At the ML-r2SCAN+rVV10 level, 1L MoTe2/Sb (01-12) shows a work of adhesion W_adh for rigid separation of 0.37 J/m2.